Estimates from a network trained on simulations for known or invented materials (not calculations).

Mn6Al4V2O21(011) slab (C2/c, no. 15); ML-r2SCAN; valence band maximum below the vacuum level: 6.29 eV
Sc (Fm-3m), dilute Ga solute; ML-r2SCAN; solution energy relative to the elemental solute: -1.29 eV
amorphous Si39Ge5In4Te52; ML-r²SCAN+rVV10 (remark: a learned potential made the glass); modulus of elasticity in tension: 26.0 GPa
P42/mnm IrO2(110) on P42/mnm PdO2(101); ML-r²SCAN+rVV10 with HSE06 band edges (remark: this method failed a lab check); Schottky barrier height for electrons: 0.35 eV
hexagonal GaN(11-20) contacted by tetragonal NbP(101); ML-r²SCAN+rVV10 with HSE06 band edges (remark: this method failed a lab check); Schottky barrier height for electrons: 0.90 eV
In0.875Ga0.125As/In0.3125Al0.25Ga0.4375As on InP(001); ML-HSE06 + spin-orbit coupling (remark: this method failed a lab check); E_c(In0.3125Al0.25Ga0.4375As) - E_c(In0.875Ga0.125As): 0.48 eV
MgZn2O3 (P3m1, no. 156); ML-r2SCAN; static k value: 7.8
Zn2ScNbO6 (I-43m, no. 217); ML-r²SCAN+rVV10; bulk modulus B_0: 169 GPa